Estimates for ideal, clean interfaces

Task: estimate the surrogate r²SCAN+rVV10 result for orthorhombic Ta5B6 (010) on cubic CoAl (100).
Answer: work per unit area to separate the interface into two free surfaces 6.49 J m⁻²

Q: What does surrogate r²SCAN+rVV10 give for F-43m InAs(100) on Pna21 ZnCl2(010)?
A: The work per unit area to separate the interface into two free surfaces is 0.91 J m⁻².

Q: What does surrogate r²SCAN+rVV10 give for tetragonal ZrH2 (112) on trigonal Ti2O (10-10)?
A: The work per unit area to separate the interface into two free surfaces is 2.88 J m⁻².

Q: What does surrogate r²SCAN+rVV10 give for cubic LuRh2 (110) on B2 HoMg (100)?
A: The work per unit area to separate the interface into two free surfaces is 3.65 J m⁻².